Surrogate-model predictions

beta-silicon nitride (P6_3/m), C atom occupying a N lattice site paired with a Cd atom occupying a Si lattice site
functional: surrogate HSE06
remark: shallow levels aren't counted
transition level above valence band (+2/+1): 0.63 eV

2H-tungsten disulphide (P6_3/mmc), La atom occupying a W lattice site paired with a P atom occupying a W lattice site
functional: surrogate HSE06
remark: shallow levels aren't counted
transition level above valence band (-1/-2): 0.86 eV

Ge (germanium), substitutional S paired with interstitial Cr
functional: ML-estimated HSE06
remark: shallow levels aren't counted
transition level above valence band (+1/0): 0.59 eV

tetragonal STO (I4/mcm), Mg atom occupying a Ti lattice site paired with a Si atom occupying a Sr lattice site
functional: ML-estimated HSE06
remark: shallow levels aren't counted
transition level above valence band (0/-2): 3.11 eV

zinc-blende GaP (F-43m), interstitial H next to interstitial vanadium (V, which isn't a vacancy)
functional: estimated HSE06
remark: shallow levels aren't counted
transition level above valence band (+2/+1): 0.32 eV

diamond cubic Si (Fd-3m), Bi on Si's site next to interstitial Cr
functional: ML-HSE06
remark: shallow levels aren't counted
transition level above valence band (+2/+1): 0.53 eV

rutile (titania), Ca atom occupying a Ti lattice site paired with interstitial H
functional: ML-HSE06
remark: shallow levels aren't counted
transition level above valence band (+1/-1): 0.53 eV

wurtzite BeO (P63mc), Na on Be's site next to interstitial H
functional: ML-predicted HSE06
remark: shallow levels aren't counted
transition level above valence band (+1/0): 0.35 eV

bixbyite scandia, Se atom occupying an O lattice site paired with interstitial H
functional: ML-predicted HSE06
remark: shallow levels aren't counted
transition level above valence band (+3/+1): 1.4 eV

h-boron nitride (P6_3/mmc), C atom occupying a N lattice site paired with a Si atom occupying a N lattice site
functional: surrogate HSE06
remark: shallow levels aren't counted
transition level above valence band (+2/+1): 0.56 eV

monoclinic zirconium dioxide (P2_1/c), W atom occupying a Zr lattice site paired with interstitial F
functional: surrogate HSE06
remark: shallow levels aren't counted
transition level above valence band (0/-1): 3.81 eV

alpha-aluminum oxide (R-3c), Ca atom occupying an Al lattice site paired with a S atom occupying an O lattice site
functional: estimated HSE06
remark: shallow levels aren't counted
transition level above valence band (+5/+4): 0.35 eV

cubic diamond (carbon), substitutional Au paired with interstitial Cu
functional: ML-predicted HSE06
remark: shallow levels aren't counted
transition level above valence band (0/-1): 2.53 eV

ZnO (zinc(II) oxide), C atom occupying an O lattice site paired with interstitial Mn
functional: surrogate HSE06
remark: shallow levels aren't counted
transition level above valence band (+2/+1): 1.46 eV

cubic BAs (F-43m), Br on As's site next to Sb on B's site
functional: ML-estimated HSE06
remark: shallow levels aren't counted
transition level above valence band (+1/0): 1.29 eV

m-hafnia, Na atom occupying a Hf lattice site paired with a Si atom occupying a Hf lattice site
functional: ML-estimated HSE06
remark: shallow levels aren't counted
transition level above valence band (0/-1): 0.9 eV